Within ML-r2SCAN+rVV10, a-Te–Y–O (19.5 at.% Te, 16.6 at.% Y and 63.9 at.% O) (remark: a learned potential made the glass) is found to have a volumetric mass density of 5.35 g/cm^3.

Within ML-r2SCAN+rVV10, the (311̄) face of AlMoO₄ (C2/m, no. 12) (from the bulk band edges) is found to have an ionization energy of 7.03 eV.

the orthorhombic Co₂Si(100)/hexagonal Li₃As(0001) interface was studied in ML-r2SCAN+rVV10 with HSE06 band edges (remark: this method failed a lab check), where its electron Schottky barrier equals 0.07 eV.

Bi₃Se₄Br (C2/m, no. 12) was studied in ML-r2SCAN+rVV10, where its electron band mass equals 0.238 m0.

VMo₁₇Se₃₆ (P6̄m2, no. 187) was studied in ML-HSE06+D3, where its predicted band gap Eg equals 0.11 eV.

amorphous Si0.6Zn0.4O1.6 on InAs was studied in ML-r2SCAN with hybrid band edges (remark: a learned potential made the glass; this method failed a lab check), where its conduction band offset (Si₀.₆Zn₀.₄O₁.₆ relative to InAs) equals 3.39 eV.

Within ML-DFT (r2SCAN), Y₃Nb₁₄Al₂Mo₃ (P3̄m1, no. 164) is found to have a free-carrier plasma frequency of 3.05 eV.

Within ML-r2SCAN+rVV10, 2L-Mg₂Tl₂Se₅ (remark: this method failed a lab check) is found to have a work of separation W_sep of 0.284 J/m2.

an In₀.₄₃₇₅Ga₀.₅₆₂₅As₀.₇₅P₀.₂₅/InP₀.₈₇₅As₀.₁₂₅ heterostructure, pseudomorphic on InP(001) was studied in ML-HSE06 with spin–orbit coupling (remark: this method failed a lab check), where its Ec(InAs₀.₁₂₅P₀.₈₇₅) - Ec(In₀.₄₃₇₅Ga₀.₅₆₂₅As₀.₇₅P₀.₂₅) equals 0.11 eV.

Hg0.25Cd0.75S0.125Se0.875/GaSb on In0.9375Ga0.0625As(110) was studied in ML-HSE06 with spin–orbit coupling (remark: this method failed a lab check), where its Ev(Hg₀.₂₅Cd₀.₇₅S₀.₁₂₅Se₀.₈₇₅) - Ev(GaSb) equals -1.30 eV.

Within ML-DFT (r2SCAN), Sr₅Ca₂ (C2/m, no. 12) is found to have a shear modulus of 6.5 GPa.

MgAl₂As₂Te (Cmc2₁, no. 36) was studied in ML-DFT (r2SCAN), where its static k value equals 9.6.

Sc3Ta2S10 (C2/m) was studied in ML-DFT (r2SCAN) (remark: without LO-TO splitting), where its highest optical phonon frequency at Γ equals 405 1/cm.

Within ML-hybrid DFT (HSE06), Li₄Ga₃Si₃O₁₂Cl (P4̄3n, no. 218) is found to have a predicted band gap Eg of 6.25 eV.

Within ML-DFT (r2SCAN), ScRh₆Si₄ (P6̄m2, no. 187) is found to have a shear modulus of 94 GPa.

RbMg4BiSb2 (P4/mmm) was studied in ML-r2SCAN+rVV10, where its bulk elastic modulus equals 27.9 GPa.

amorphous S61Al39 oxynitride with 34% N was studied in ML-DFT (r2SCAN) (remark: a learned potential made the glass), where its ΔE_form equals -1.92 eV per atom.

Within ML-HSE06 on a learned potential's paths, Si migration by the vacancy mechanism in SrSiN2 (Cmce) (charge: 2, path: the easiest) is found to have an E_mig of 2.42 eV.

Ca₂Ba (Immm, no. 71) was studied in ML-DFT (r2SCAN), where its free-carrier plasma frequency equals 2.05 eV.

Mg₂BeCdS₄ (P4̄2m, no. 111) (temperature: 300) was studied in ML-DFT (r2SCAN), where its directionally averaged lattice thermal conductivity κl at 300 K for a monoisotopic composition (Peierls–Boltzmann equation, r2SCAN) equals 11.7 W/(m·K).

Within ML-DFT (r2SCAN), Mn3Pt7Au2 (C2221) is found to have a predicted band gap Eg of 0.00 eV.

Within ML-DFT-PBEsol, Al6Ir2Os3Rh (P-43m) is found to have a resistivity ρ at 300 K of 4.29 μΩ cm.

Within ML-DFT (r2SCAN), dilute-limit Pd incorporation in fcc Rh is found to have a solution energy relative to the elemental solute of 0.32 eV.

The (100) face of Pd₄Be (C2/c, no. 15) was studied in ML-DFT (r2SCAN), where its workfunction equals 4.89 eV.